Properties predicted by machine learning for real and hypothetical materials (not simulated directly)

[ML-r²SCAN] YGa2Te3IrAu2 (R3m): ρ(300 K) = 72 μΩ·cm
[ML-GGA-PBEsol] PrCuGe (P-6m2, hexagonal): ρ(300 K) = 45.3 μΩ·cm
[ML-r²SCAN] Sr3Mg8Cu4Ge3Ir6 (I-4m2, tetragonal): ρ(300 K) = 37.9 μΩ·cm
[ML-r²SCAN] Cu2Zn3 (P-3m1, trigonal): ρ(300 K) = 5.8 μΩ·cm
[ML-r²SCAN] Mn8Nb4P9N3 (R3m, rhombohedral): ρ(300 K) = 125 μΩ·cm
[ML-r²SCAN] Al8Co6Ni2Pt3 (P-1, triclinic): ρ(300 K) = 10.5 μΩ·cm
[ML-GGA-PBEsol] Mn3Pt (P-4m2, tetragonal): ρ(300 K) = 55 μΩ·cm
[ML-r²SCAN] TaSc2N (Cmmm, orthorhombic): ρ(300 K) = 34.4 μΩ·cm